# Machine-learning estimates for materials that may not exist (not simulated directly)

ML-r2SCAN+rVV10 gives a stack of two Pb3GeTe6 monolayers (remark: this method failed a lab check) a separation work of 0.347 J/m².

ML-r2SCAN+rVV10 predicts that a stack of two VRhS4 monolayers (remark: this method failed a lab check) has a separation work of 0.372 J/m².

ML-r2SCAN+rVV10 gives a stack of two MoO3 monolayers (remark: this method failed a lab check) a separation work of 0.381 J/m².

ML-r2SCAN+rVV10 predicts that bilayer Mg2CuO2Br2 (remark: this method failed a lab check) has a separation work of 0.256 J/m².

ML-r2SCAN+rVV10 gives bilayer CuI2 (remark: this method failed a lab check) a separation work of 0.241 J/m².

ML-r2SCAN+rVV10 gives a stack of two MnS2 monolayers (remark: this method failed a lab check) a separation work of 0.301 J/m².

ML-r2SCAN+rVV10 gives bilayer TiMgS4 (remark: this method failed a lab check) a separation work of 0.330 J/m².

ML-r2SCAN+rVV10 predicts that a stack of two WTe2 monolayers (remark: this method failed a lab check) has a separation work of 0.341 J/m².

ML-r2SCAN+rVV10 predicts that a stack of two CdAs2Se6 monolayers (remark: this method failed a lab check) has a separation work of 0.284 J/m².

ML-r2SCAN+rVV10 gives bilayer LuSe3 (remark: this method failed a lab check) a separation work of 0.385 J/m².

ML-r2SCAN+rVV10 gives bilayer CrSiTe3 (remark: this method failed a lab check) a separation work of 0.274 J/m².

ML-r2SCAN+rVV10 predicts that a stack of two PbS monolayers (remark: this method failed a lab check) has a separation work of 0.388 J/m².

ML-r2SCAN+rVV10 predicts that a stack of two LuHI monolayers (remark: this method failed a lab check) has a separation work of 0.247 J/m².

ML-r2SCAN+rVV10 gives bilayer CuTe2I (remark: this method failed a lab check) a separation work of 0.301 J/m².

ML-r2SCAN+rVV10 predicts that a stack of two TaPdS5 monolayers (remark: this method failed a lab check) has a separation work of 0.341 J/m².

ML-r2SCAN+rVV10 gives a stack of two Ti2PTe2 monolayers (remark: this method failed a lab check) a separation work of 0.371 J/m².

ML-r2SCAN+rVV10 predicts that a stack of two LuSBr monolayers (remark: this method failed a lab check) has a separation work of 0.220 J/m².

ML-r2SCAN+rVV10 gives a stack of two GaGeTe3 monolayers (remark: this method failed a lab check) a separation work of 0.274 J/m².

ML-r2SCAN+rVV10 predicts that bilayer Nb2PdTe6 (remark: this method failed a lab check) has a separation work of 0.360 J/m².

ML-r2SCAN+rVV10 gives a stack of two Hf3S2 monolayers (remark: this method failed a lab check) a separation work of 0.496 J/m².

ML-r2SCAN+rVV10 gives a stack of two AgNH3Br monolayers (remark: this method failed a lab check) a separation work of 0.325 J/m².

ML-r2SCAN+rVV10 gives bilayer HfSe3 (remark: this method failed a lab check) a separation work of 0.339 J/m².

ML-r2SCAN+rVV10 gives a stack of two Ta2MoS6 monolayers (remark: this method failed a lab check) a separation work of 0.368 J/m².

ML-r2SCAN+rVV10 predicts that a stack of two SbSe2Br2 monolayers (remark: this method failed a lab check) has a separation work of 0.227 J/m².

ML-r2SCAN+rVV10 predicts that bilayer LaRbP2Se6 (remark: this method failed a lab check) has a separation work of 0.243 J/m².

ML-r2SCAN+rVV10 gives a stack of two SiAs monolayers (remark: this method failed a lab check) a separation work of 0.257 J/m².

ML-r2SCAN+rVV10 gives bilayer AcAgAs2Se6 (remark: this method failed a lab check) a separation work of 0.296 J/m².

ML-r2SCAN+rVV10 predicts that bilayer Ta2PtSe6 (remark: this method failed a lab check) has a separation work of 0.343 J/m².

ML-r2SCAN+rVV10 predicts that bilayer ZnBr2 (remark: this method failed a lab check) has a separation work of 0.189 J/m².

ML-r2SCAN+rVV10 predicts that a stack of two PdSbS monolayers (remark: this method failed a lab check) has a separation work of 0.504 J/m².

ML-r2SCAN+rVV10 gives a stack of two Sn2La2Se5 monolayers (remark: this method failed a lab check) a separation work of 0.335 J/m².

ML-r2SCAN+rVV10 predicts that a stack of two Bi2CTe2 monolayers (remark: this method failed a lab check) has a separation work of 0.318 J/m².